Surrogate-model predictions

[ML-estimated r2SCAN+rVV10] Ru(0001) on ZnAl₂O₄(001) (spinel structure) (remark: this method failed a lab check: a work of adhesion's change between two substrates): ideal work of separation = 1.26 J/m2
[ML-estimated r2SCAN+rVV10] PtIn₂(110) on top of Cu₂SiS₃(010) (remark: this method failed a lab check: work of separation): ideal work of separation = 0.93 J/m2
[ML-estimated r2SCAN+rVV10] Ti₅Si₄(001) on top of BAsO₄(100) (remark: this method failed a lab check: work of separation): ideal work of separation = 2.9 J/m2
[ML-estimated r2SCAN+rVV10] CoGe(001) on top of Mn₂Au(001): ideal work of separation = 3.72 J/m2
[ML-estimated r2SCAN+rVV10] KLaO₂(0001) on top of WS₂(0001): ideal work of separation = 0.26 J/m2
[ML-estimated r2SCAN+rVV10] cubic C(100) on top of CdCl₂(0001): ideal work of separation = 0.67 J/m2
[ML-estimated r2SCAN+rVV10] Pmmn Ag3Sn(001) on P-3m1 Ba3MgNb2O9(0001) (remark: this method failed a lab check: work of separation): ideal work of separation = 1.01 J/m2
[ML-estimated r2SCAN+rVV10] R-3m Bi4Se3(0001) on Cmc21 Mg2PN3(100) (remark: this method failed a lab check: work of separation): ideal work of separation = 0.52 J/m2
[ML-estimated r2SCAN+rVV10] Imma BaAg2(011) on Pm-3m SrHg(110): ideal work of separation = 1.08 J/m2
[ML-estimated r2SCAN+rVV10] In(110) on top of Si(111) (remark: this method failed a lab check: work of separation): ideal work of separation = 1.85 J/m2
[ML-estimated r2SCAN+rVV10] TiAl₃(001) on top of ScPt₃(100): ideal work of separation = 5.93 J/m2
[ML-estimated r2SCAN+rVV10] Pbcn Mo2C(010) on Immm Na2PtO2(001) (remark: this method failed a lab check: work of separation): ideal work of separation = 1.57 J/m2
[ML-estimated r2SCAN+rVV10] CoGe(100) on top of Sb₂Te₂Se(0001) (remark: this method failed a lab check: work of separation): ideal work of separation = 0.92 J/m2
[ML-estimated r2SCAN+rVV10] Tm₂O₂S(0001) on top of CaMg₂N₂(0001): ideal work of separation = 1.91 J/m2
[ML-estimated r2SCAN+rVV10] Sc(0001) on CeO₂(110) (fluorite structure) (remark: this method failed a lab check: a work of adhesion's change between two substrates): ideal work of separation = 4.03 J/m2
[ML-estimated r2SCAN+rVV10] GeF₂(011) on top of YPtSb(110): ideal work of separation = 1.13 J/m2
[ML-estimated r2SCAN+rVV10] Cs₂PtCl₆(100) on top of CaTe(100): ideal work of separation = 0.16 J/m2
[ML-estimated r2SCAN+rVV10] ZrS(001) on top of Cu₃TaS₄(110) (remark: this method failed a lab check: work of separation): ideal work of separation = 0.59 J/m2
[ML-estimated r2SCAN+rVV10] Fm-3m SnF3(100) on Fm-3m CaS(100): ideal work of separation = 0.55 J/m2
[ML-estimated r2SCAN+rVV10] YZn(100) on top of W₅Si₃(110): ideal work of separation = 3.49 J/m2
[ML-estimated r2SCAN+rVV10] In(110) on top of CaI₂(0001) (remark: this method failed a lab check: work of separation): ideal work of separation = 0.23 J/m2
[ML-estimated r2SCAN+rVV10] CaSO₄(001) on top of hexagonal CdS(10-10): ideal work of separation = 0.3 J/m2
[ML-estimated r2SCAN+rVV10] Ni(001) on B-terminated ScB₂(0001) (aluminium diboride structure) (remark: this method has passed no lab check, and failed one on pairs that react): ideal work of separation = 5.62 J/m2
[ML-estimated r2SCAN+rVV10] Nb₄AlC₃(0001) on top of LaCuO₃(01-12): ideal work of separation = 7.12 J/m2
[ML-estimated r2SCAN+rVV10] Gd₂BiO₂(001) on top of MgSiAs₂(101) (remark: this method failed a lab check: work of separation): ideal work of separation = 1.74 J/m2
[ML-estimated r2SCAN+rVV10] I-42d AgGaS2(101) on P4/nmm Ba2OTe(001): ideal work of separation = 0.62 J/m2
[ML-estimated r2SCAN+rVV10] Bi(0001) on top of ZrPtGe(100): ideal work of separation = 2.12 J/m2
[ML-estimated r2SCAN+rVV10] LuNbO₄(010) on top of Ca₃VN₃(100): ideal work of separation = 1 J/m2
[ML-estimated r2SCAN+rVV10] HgCdTe₂(100) [zincblende (110)] on top of Sb₂Se₃(100): ideal work of separation = 0.21 J/m2
[ML-estimated r2SCAN+rVV10] WB₂(0001) on top of AgGaSe₂(103) (remark: this method failed a lab check: work of separation): ideal work of separation = 2.72 J/m2
[ML-estimated r2SCAN+rVV10] F-43m AlAs(100) on R-3m SrCN2(01-12): ideal work of separation = 1.09 J/m2
[ML-estimated r2SCAN+rVV10] Nb(110) on Bi₂O₃(−101) (bismite structure) (remark: this method failed a lab check: a work of adhesion's change between two substrates): ideal work of separation = 2.63 J/m2